Estimates for ideal, clean interfaces

formula  method  remark  work of separation [J/m²]
C2/m Ni3Sn4(001) on R-3m AgInO2(01-12)  ML-r2SCAN+rVV10  this method failed a lab check: work of separation  1.19
CaMg2Sb2 (0001) [P-3m1] with a TaNi3 (010) [Pmmn] overlayer  ML-r2SCAN+rVV10  this method failed a lab check: work of separation  2.59
CaF2 (111) [Fm-3m] with an YNbO4 (22-1) [C2/c] overlayer  ML-r2SCAN+rVV10  -  1.18
Ti5Te4 (100) [I4/m] with a TmAu (110) [Pm-3m] overlayer  ML-r2SCAN+rVV10  -  1.13
HfPdSn (110) [F-43m] with a HfSi (110) [Pnma] overlayer  ML-r2SCAN+rVV10  this method failed a lab check: work of separation  2.72
GaAs (110) [F-43m] with a TiW (111) [Fd-3m] [bcc (111)] overlayer  ML-r2SCAN+rVV10  this method failed a lab check: work of separation  2.88
ZnS (100) [F-43m] with a WB (001) [I4_1/amd] overlayer  ML-r2SCAN+rVV10  this method failed a lab check: work of separation  1
Fe3O4 (100) [Fd-3m] with a LaGa2 (10-12) [P6/mmm] overlayer  ML-r2SCAN+rVV10  -  1.72
KHgF3 (110) [Pm-3m] with a Cu3VSe4 (110) [P-43m] overlayer  ML-r2SCAN+rVV10  -  0.68
CdS (110) [F-43m] with a Nb5Si3 (110) [I4/mcm] overlayer  ML-r2SCAN+rVV10  this method failed a lab check: work of separation  2.33
HfTe3 (001) [P2_1/m] with a TaS2 (0001) [P6_3/mmc] overlayer  ML-r2SCAN+rVV10  -  0.35
Fm-3m PbSe(110) on Pnnm FeSe2(001)  ML-r2SCAN+rVV10  -  0.69
CoGe (110) [C2/m] with a Na (110) [Im-3m] overlayer  ML-r2SCAN+rVV10  -  1.51
Fe4N (110) [Pm-3m] with a Nb3Te (110) [Pm-3n] overlayer  ML-r2SCAN+rVV10  -  4.26
Cmcm Zr3AlN(001) on Fm-3m SrO(100)  ML-r2SCAN+rVV10  this method failed a lab check: work of separation  0.97
MnPt (001) [P4/mmm] with a TiSi2 (010) [Cmcm] overlayer  ML-r2SCAN+rVV10  -  3.47